Estimates, from a fitted model

# ML-estimated formation enthalpy [eV per atom]; ML-estimated average atomic volume [Å³ per atom]
PuCl₄O₁₂ is -0.60, 14.99
La₂.₈Th₀.₂Fe₅O₁₂ is -2.56, 12.94
Fe₀.₉₂U₀.₀₈Ge is -0.19, 13.82
UCaO₄ is -3.44, 13.30
orthorhombic Cs₄U₂GeTe₁₀ (Fddd, orthorhombic) is -0.96, 40.2
Th₀.₉₉Ce₀.₀₁C₀.₉₉ is -0.62, 20.0
BaUSe2O8 is -2.21, 15.93
YAmCl₆ is -2.52, 26.3
Pu2Ir is -0.51, 22.5
NpRh is -0.62, 19.80
YTh₄Ga₂ is -0.42, 28.4
PoGa is -0.34, 31.8
U₄Sb₃ is -0.62, 26.9
U2GeH4O10 is -2.24, 12.77
Th₆NiSb₂ is -0.66, 28.8
NpB is -0.39, 14.51